Formula  Symmetry  Theory  G-modulus [GPa]
Ge3SiTe5  I4/mcm, no. 140  ML-r2SCAN+rVV10  17.6